# ML estimates

When carbon (110) (Fd-3m)/YNiBi (110) (F-43m) is calculated with ML-r2SCAN+rVV10 with HSE06 band edges, the valence offset (film less substrate) is -0.99 eV.

When the lead titanate/barium titanate heterojunction on a (001) PbSnO<sub>3</sub> substrate is calculated with an ML model of a dielectric-dependent hybrid + spin-orbit coupling (remark: this method failed a lab check), the hole barrier from the first layer into the second is 0.79 eV.